{"formula": "ScInHfS5", "sg": "C2/c", "case": "Hf vacancy, in the growth that favours it most", "xc": "ML-r²SCAN+rVV10 with HSE06 band edges", "remark": "further charges may be stable", "formation energy with Fermi level in mid gap [eV]": 2.60}
{"formula": "orthorhombic calcium hydride CaH2", "sg": "Pnma", "case": "substitutional Hf impurity at the Ca site (HfCa), growth conditions most conducive to defect formation", "xc": "ML-r²SCAN with HSE06 band edges", "remark": "further charges may be stable", "formation energy with Fermi level in mid gap [eV]": 0.22}
{"formula": "Sr2BiV3O11", "sg": "P-1", "case": "Sn on Bi's site, in the growth that favours it most", "xc": "ML-r²SCAN with HSE06 band edges", "remark": "further charges may be stable", "formation energy with Fermi level in mid gap [eV]": 0.21}
{"formula": "orthorhombic scandium gallium oxide Sc3GaO6", "sg": "Cmc21", "case": "O self-interstitial (O_{i}), growth conditions most conducive to defect formation", "xc": "ML-r²SCAN with HSE06 band edges", "remark": "further charges may be stable", "formation energy with Fermi level in mid gap [eV]": 2.08}